Surrogate-model predictions for known or invented materials (not calculations):

| Crystal | Symmetry | System | Functional | Remark | Result |
|---|---|---|---|---|---|
| InAlSb (81.25% In)–InGaAs (50% In) heterointerface, strained to GaAs (001) | - | - | ML-HSE06 with spin–orbit coupling | this method failed a lab check | conduction-band offset (In₀.₅Ga₀.₅As minus In₀.₈₁₂₅Al₀.₁₈₇₅Sb) -0.17 eV |
| ZnFe8CoNi2 | C2/m | (10-1) surface | ML-RPBE | - | ΔE_N (RPBE) -0.73 eV |